# Machine-learning estimates for possibly hypothetical materials

Within ML-r2SCAN, Ba16WGe16Si15 (space group R3) is found to have a clamped-ion dielectric permittivity ε(∞) of 15.2. Within ML-HSE06, CsRbHf6O13 (space group Cm) is found to have a clamped-ion dielectric permittivity ε(∞) of 3.49.